At the ML-r2SCAN meta-GGA level, MgFeBi4Se6O6 (P-31m, #162) shows a longitudinal speed of sound of 3.79 km/s.
According to ML-r2SCAN+rVV10, Er5Be2Te2 (Cmce, #64) (remark: 4f moments left out) has a magnetic moment of 0.045 Bohr magnetons per atom.
According to ML-r2SCAN+rVV10, Ru(NH3)2(NO2)2 (C2/m, #12) has a density ρ of 2.77 g/cc.
According to ML-r2SCAN meta-GGA, Sr2Gd(CO3)2F3 (Pbcn) (at 300 K) has a lattice contribution to the thermal diffusivity of 0.69 mm²/s.
At the ML-r2SCAN+rVV10 level, Fr2KBiCl6 (Fm-3m, #225) shows a density ρ of 4.13 g/cc.
According to ML-r2SCAN meta-GGA, Sc2Mg3Fe2 (C2/m, #12) has a product of resistivity and mean free path of 21.1 ×10⁻¹⁶ Ω m².
According to ML-r2SCAN meta-GGA, TiNb3H4 (Pm-3m) has an average phonon frequency of 619 cm⁻¹.
At the ML-r2SCAN+rVV10 with HSE06 band edges level, a hydrogen interstitial in Pb6Sb6S17 (P2_12_12, #18) (under the most favorable growth conditions for the defect) (remark: further charges may be stable) shows an energy of formation for net charge -1 with the electron chemical potential at the VBM of 2.55 eV.
According to ML-r2SCAN meta-GGA, Fe2CoNi6Pd6Rh (P4/mmm) has a mean interband ε″ (800–2500 nm) of 44.4.
At the ML-r2SCAN+U level, Ca2CoZrO6 (P2_1/c, #14) shows a highest phonon frequency ω_max of 762 cm⁻¹.
At the ML-r2SCAN + SOC level, Rb4PoS4 (P-1, #2) shows a spin-splitting parameter α of the conduction band of 0.0000 eV Å.
According to ML-r2SCAN meta-GGA, Sr4ZrN4 (P-1, #2) has a F_vib including zero-point energy at 1000 K of -315 meV per atom.
At the ML-r2SCAN meta-GGA level, CaGd2PdO5 (P4/mbm, #127) shows a Fröhlich α (holes) of 4.7.
At the ML-r2SCAN meta-GGA level, Ac2RhO2 (I4/mmm, #139) shows a F_vib including zero-point energy at 298 K of -23 meV per atom.
At the ML-r2SCAN meta-GGA level, Mg3YRu4 (R-3m, #166) shows an rms Fermi velocity ⟨v_F²⟩^(1/2) of 3.89 ×10⁵ m/s.
According to ML-r2SCAN meta-GGA, Fr4Zr2SnO7 (R3, #146) has a r2SCAN band gap before spin-orbit correction of 3.16 eV.
At the ML-r2SCAN+rVV10 level, Pa-3 PdSb2(110) on Fm-3m VN(100) shows a work function difference (PdSb2 minus VN) of 0.85 eV.
At the ML-r2SCAN + SOC level, NaInSiO4 (P31c, #159) shows a spin splitting ΔE_VB of 0.00 meV.
According to ML-r2SCAN meta-GGA, ZrPd5 (F-43m, #216) has an intensity reflection coefficient at 550 nm of 58.8 %.
At the ML-r2SCAN meta-GGA level, YSc12In3 (P4/mmm, #123) shows an imaginary part of the interband dielectric function at 1 eV of 36.9.
At the ML-r2SCAN+U level, CeLu4O6(OH)2Cl (P1, #1) shows an electron effective mass for density of states calculations of 13.4 m_e.
According to ML-r2SCAN meta-GGA, V2NiAl3 (P6_3/mmc, #194) has a product of resistivity and mean free path of 31.6 ×10⁻¹⁶ Ω m².
At the ML-r2SCAN meta-GGA level, InNb2Cl6 (I4122) shows a magnetic moment of 0.001 Bohr magnetons per atom.
At the ML-r2SCAN+rVV10 level, phosphoryl trifluoride (POF3) (Cmcm, #63) shows an electron effective mass for density of states calculations of 0.66 m_e.